Estimated by a model fitted to DFT

4H-silicon carbide, nitrogen-potassium pair (N_{i}–K_{i}) by ML-HSE06 (remark: shallow levels aren't counted) => transition level above valence band (+2/+1) 0.47 eV
wurtzite gallium nitride [P63mc, no. 186], silicon-antimony pair (Si_{N}–Sb_{Ga}) by estimated HSE06 (remark: shallow levels aren't counted) => transition level above valence band (+2/+1) 0.45 eV
zinc-blende InP [F-43m], Ba on In's site next to N on P's site by estimated HSE06 (remark: shallow levels aren't counted) => transition level above valence band (+1/0) 0.17 eV
anatase TiO2 [I41/amd], S on O's site next to interstitial Ni by estimated HSE06 (remark: shallow levels aren't counted) => transition level above valence band (+4/+2) 2 eV
zinc-blende ZnSe [F-43m], Si on Zn's site next to interstitial H by ML-HSE06 (remark: shallow levels aren't counted) => transition level above valence band (+3/+1) 0.6 eV
h-boron nitride [P63/mmc], pair made of carbon on the boron site and copper on the boron site by ML-HSE06 (remark: shallow levels aren't counted) => transition level above valence band (0/-1) 2.21 eV
sapphire (alumina), zirconium-lithium pair (Zr_{Al}–Li_{Al}) by ML-estimated HSE06 (remark: shallow levels aren't counted) => transition level above valence band (+2/+1) 0.27 eV
alpha-quartz silica, vacancy-boron pair (Vac_{Si}–B_{Si}) by surrogate HSE06 (remark: shallow levels aren't counted) => transition level above valence band (+1/0) 0.7 eV
wurtzite beryllium oxide, indium-iodine pair (In_{Be}–I_{O}) by ML-estimated HSE06 (remark: shallow levels aren't counted) => transition level above valence band (0/-1) 8.2 eV
2H-MoS2 [P63/mmc], Na on Mo's site next to interstitial Cu by surrogate HSE06 (remark: shallow levels aren't counted) => transition level above valence band (0/-1) 0.32 eV
HfZrO4 [Pc], B on Hf's site next to C on O's site, an ordered alloy by ML-predicted HSE06 (remark: shallow levels aren't counted) => transition level above valence band (+1/-3) 3.7 eV
wurtzite aluminum nitride [P63mc, no. 186], oxygen-nickel pair (O_{i}–Ni_{i}) by surrogate HSE06 (remark: shallow levels aren't counted) => transition level above valence band (+2/+1) 1.06 eV
monoclinic HfO2 [P21/c], Ca on Hf's site next to interstitial N by surrogate HSE06 (remark: shallow levels aren't counted) => transition level above valence band (+3/+1) 0.55 eV
diamond cubic silicon, nitrogen-fluorine pair (N_{i}–F_{Si}) by ML-HSE06 (remark: shallow levels aren't counted) => transition level above valence band (+1/0) 0.74 eV
disilicon dinitride oxide [Cmc21, no. 36], zinc-lanthanum pair (Zn_{Si}–La_{Si}) by ML-predicted HSE06 (remark: shallow levels aren't counted) => transition level above valence band (+1/0) 0.72 eV
quartz-type germanium dioxide, sodium-fluorine pair (Na_{i}–F_{O}) by ML-predicted HSE06 (remark: shallow levels aren't counted) => transition level above valence band (+2/0) 3.24 eV